These calculated values have been blurred a little, so none is exact

With approximate HSE06, we obtain for Fe incorporated on the Ga sublattice adjacent to P incorporated on the N sublattice in gallium mononitride a (−1/0) defect level below the bottom of the conduction band of 0.86 eV.

Calculations on interstitial Cl diffusion in rutile titanium(IV) oxide (P4_2/mnm) (q = -1) with approximate r²SCAN (remark: r2SCAN's barrier changed by +0.42 eV from the smaller supercell to the larger, so it may not be converged in the cell's size; In r2SCAN another form that isn't compact lies up to 0.5 eV below the one that the barrier counts from) yield a migration barrier in all three dimensions of 1.38 eV.

Calculations on Ga incorporated on the Zr sublattice adjacent to Si incorporated on the Zr sublattice in m-zirconium(IV) oxide with approximate HSE06 (remark: the host may rearrange around Ga_Zr–Si_Zr(+1); the host may rearrange around Ga_Zr–Si_Zr(+2)) yield a (+1/+2) defect level above the top of the valence band of 0.53 eV.

Calculations on Al incorporated on the Hf sublattice adjacent to Ta incorporated on the Hf sublattice in baddeleyite-type hafnium(IV) oxide with approximate HSE06 yield an Eb (positive if bound) for Al_Hf^{-1} + Ta_Hf^{+1} -> (Al_Hf-Ta_Hf)^{0} of 0.25 eV.

Calculations on B on Si's site next to F on C's site in 4H-SiC (P63mc) with approximate HSE06 yield an Eb (positive if bound) for B_Si^{-1} + F_C^{+3} -> (B_Si-F_C)^{+2} of 2.91 eV.

Calculations on N incorporated on the O sublattice adjacent to Zn incorporated on the Ga sublattice in beta-gallium sesquioxide with approximate HSE06 yield a (+2/+3) defect level above the top of the valence band of 1.36 eV.

With approximate HSE06, we obtain for S incorporated on the N sublattice in aluminium nitride (remark: at or just beyond a band edge in HSE06) a (−1/0) defect level above the top of the valence band of 5.34 eV.

With approximate HSE06, we obtain for a substitutional Zn atom adjacent to Cu in an interstitial position in elemental silicon an Eb (positive if bound) for Zn_Si^{-1} + Cu_i^{+1} -> (Zn_Si-Cu_i)^{0} of 0.89 eV.

Calculations on Hf on Al's site next to Hf on Al's site in θ-Al2O3 (C2/m) with approximate HSE06 (remark: the host may rearrange around Hf_Al–Hf_Al(-1)) yield a (−1/0) defect level above the top of the valence band of 5.86 eV.

With approximate r²SCAN, we obtain for interstitial P diffusion in zinc-blende boron nitride (F-43m) (q = -1) (remark: The r2SCAN search in the smaller supercell gave a path whose top lies 0.3 eV above this path's highest saddle in that same cell) a migration barrier in all three dimensions of 5.47 eV.

Calculations on Ta incorporated on the Hf sublattice adjacent to H in an interstitial position in ordered Hf0.5Zr0.5O2 (Pc) (ordered alloy) with approximate HSE06 yield a (−1/0) defect level above the top of the valence band of 4.97 eV.

Calculations on interstitial Ca diffusion in magnesium monoxide (q = +2) with approximate r²SCAN (remark: r2SCAN's barrier changed by -0.37 eV from the smaller supercell to the larger, so it may not be converged in the cell's size; In r2SCAN a form with the displaced host atom further from the guest, or the host further rearranged, lies up to 0.2 eV below the lowest compact form) yield a migration barrier in all three dimensions of 1.87 eV.

With approximate HSE06, we obtain for N incorporated on the O sublattice adjacent to Si incorporated on the Ge sublattice in alpha-quartz germanium(IV) oxide an Eb (positive if bound) for N_O^{0} + Si_Ge^{0} -> (N_O-Si_Ge)^{0} of 0.07 eV.